All values below are estimates from a machine-learned model of what the named method would give, not calculations or measurements. Some random noise has been added.

When Re at a site normally held by Si and the Co interstitial side by side in SiC (F-43m) is treated with ML-estimated HSE06, the neutral complex binding energy is about 2.4 eV.
Our ML-estimated HSE06 estimate of the pair stabilization energy (energy saved by combining two neutral defects into a neutral complex) for the Sb_Si substitutional defect paired with the Sc_i defect at nearest-neighbour distance in silicon is 0.3 eV.
Property: total complex binding energy (summed formation energies of the neutral constituents minus that of the neutral cluster); system: a vacancy with two As and two S on neighbouring lattice sites in germanium; ML-estimated HSE06 value: 7.5 eV.
Checked the ML-estimated HSE06 binding energy (drop in energy from two distant neutral defects to one neutral pair) for an interstitial Cl atom and an interstitial Cl atom in adjacent positions in the GaN (P63mc) lattice and got 1.15 eV.
For the solute segregation energy (energy with the dopant at its preferred interface site less that with it in the semiconductor) for In occupying one Si site at the interface of Cr on Si(001) (remark: an idealized interface), the ML-estimated r2SCAN value is -1.5 eV.
